VPd4Pt3 (space group I4/mmm) | ML-r²SCAN | interband ε2 (1.5 eV): 45.4
Sc4NSe5 (space group #12) | ML-r²SCAN | interband ε2 (1.5 eV): 2.17